These calculated values have been blurred a little, so none is exact.

As for a vacancy of O next to a vacancy of Si in ZrSiO4 (I41/amd) (remark: v_O–v_Si can rearrange into a lower defect; v_Si(0) can rearrange into a lower defect; the host may rearrange around v_Si(0); v_Si can rearrange into a lower defect), the binding energy (positive if they attract) (between neutral defects) with approximate hybrid DFT (HSE06) comes out at about 6.17 eV.
Approximate hybrid DFT (HSE06) | oxygen substituted for arsenic or phosphorus at the interface between In0.5Al0.5As and the InP(001) substrate (1.43 × 10¹⁴ atoms per square centimeter) | segregation energy (from the interior of InP) | -0.35 eV
The approximate r2SCAN+rVV10 with HSE06 band edges functional places the electron barrier for Si2N2O(110) with an AcH2(111) overlayer (remark: this method failed a lab check: a barrier's change between two metals on one substrate) at about 3.16 eV.
Modelling the Cl_O–Cl_O pair in β-Ga2O3 (C2/m) with approximate hybrid DFT (HSE06), one finds that the binding energy (positive if they attract) (between neutral defects) is -0.6 eV.
With exchange and correlation described by approximate DFT (r2SCAN), the solute-vacancy binding energy (positive if they attract) for Zn migration by the vacancy mechanism in Ir (Fm-3m, fcc, on Ir's site, paired with a vacancy of Ir) is about -0.01 eV.
Based on approximate DFT (r2SCAN), the metastable transition level above valence band (0/-1) for the point defect Vac_Zn in zinc-blende ZnS is estimated at 0.12 eV.
The approximate DFT (r2SCAN) number for the shift of the band offsets (Ge less Si0.25Ge0.75) of carbon replacing germanium or silicon at the interface between the Ge layer and the Si0.25Ge0.75(001) substrate (0.79 × 10¹⁴ atoms per square centimeter) (remark: the alloy is an ordered stand-in) is about 0.0 eV.
For N in place of As at the interface of In0.25Ga0.75As on GaAs(001) (1.56×10¹⁴ per cm²), the segregation energy (from the interior of In0.25Ga0.75As) expected from approximate DFT (r2SCAN) is 0.02 eV.
Note that the approximate r2SCAN with HSE06 band edges electron barrier for Ge(110) covered by NiAs (remark: this method failed its lab check) is about 0.71 eV.
In this work, the electron barrier for P63/mmc Tm(10-10) on I41/a SrMoO4(001) (remark: this method failed a lab check: a barrier's change between two metals on one substrate; 4f levels left out) at the approximate r2SCAN+rVV10 with HSE06 band edges level is about 0.25 eV.
Approximate r2SCAN with HSE06 band edges hole barrier for ScRu on Ga2AsP(110) (remark: this method failed its lab check): 0.68 eV.
According to approximate r2SCAN+rVV10, the work of separation for SrCuAs(10-12) covered by Ag2O(110) equals about 2.2 J/m².
Here the conduction offset (film less substrate) for C2/m Ga2O3(100) on Pna21 BeSiN2(100) is given by approximate r2SCAN+rVV10 with HSE06 band edges as about -3.6 eV.
In the approximate DFT (r2SCAN) description of the Sb_Sn–N_O pair in rutile SnO2, the lowest energy found relative to the nearest pair (charge 0, 4.67 Å apart) is 0.2 eV.
Turning to vacancy-mediated gold diffusion on the rhodium sublattice in Rh, the approximate DFT (r2SCAN) activation energy of diffusion amounts to 3.07 eV.
This section concerns N migration by the vacancy mechanism in GeO2 (P42/mnm, rutile, on O's site, paired with a vacancy of O, charge +1), whose top of the highest hop in which the guest moves in approximate hybrid DFT (HSE06) is about 2.63 eV.
The migration barrier (in all three dimensions) that approximate DFT (r2SCAN) assigns to N migration by the interstitial mechanism in SiO2 (P3221, α-quartz, charge -3) (remark: r2SCAN's barrier changed by +0.39 eV from the smaller supercell to the larger, so it may not be converged in the cell's size; In r2SCAN another form that isn't compact lies up to 0.2 eV below the one that the barrier counts from; The lowest form's or the saddle's largest moves, in the smaller cell and then in HSE06, add up to over 0.8 Å, so HSE06's value is less sure) is about 2.2 eV.
In the approximate DFT (r2SCAN) description of vacancy-mediated nitrogen diffusion on the selenium sublattice in bulk 2H-WSe2 (charge state -1), the top of the highest hop in which the guest moves is about 3.1 eV.
